# Machine-learning estimates for real and hypothetical materials

With ML-r2SCAN meta-GGA, we obtain for Sr4Y2Si2Pd4O13 (space group P1) a rms Fermi velocity of 4.31 ×10⁵ m/s.
Calculations on Sc6Ti6Ag3Sn8Pt3 (space group R3m) with ML-r2SCAN meta-GGA yield a states at the Fermi level of 0.322 per eV per atom.
With ML-r2SCAN+U+rVV10 shifted to the HSE06 gap, we obtain for Fr2NaMoBr6 (space group Fm-3m) a Abbe number of 21.3.
Calculations on Rb2PdO3 (space group P-1) with ML-HSE06 hybrid DFT yield an estimated band gap with spin-orbit coupling of 2.50 eV.
Calculations on Rb2InAlS4 (space group I-42m) with ML-HSE06 hybrid DFT yield an estimated least direct gap of 3.85 eV.
Calculations on Hf(0001) on top of NbC(110) with ML-r2SCAN+rVV10 (remark: this method failed a lab check) yield a contact angle of 1 degrees.
With ML-r2SCAN meta-GGA, we obtain for Ra2HfTiO6 (space group P4mm) a total infrared intensity of 13925 km/mol.
Calculations on DyV6S8 (space group R-3) with ML-r2SCAN meta-GGA yield a reflectance (dip in reflectance) of 33.5 %.